Surrogate-model predictions

With surrogate r²SCAN+rVV10, we obtain for a PtSn(10-11)/Co2FeAl(100) junction a work of interfacial separation of 3.35 J/m2.
With surrogate r²SCAN+rVV10, we obtain for Pm-3m Ni3Ge(111) on Fm-3m K2S(111) (remark: this method failed a lab check: work of separation) a work of interfacial separation of 0.51 J/m2.
Calculations on Ibam Ba2ZnBi2(010) on P2/c InTaO4(010) with surrogate r²SCAN+rVV10 yield a work of interfacial separation of 1.43 J/m2.
Calculations on an YSi(010)/ScRh3(110) junction with surrogate r²SCAN+rVV10 yield a work of interfacial separation of 4.16 J/m2.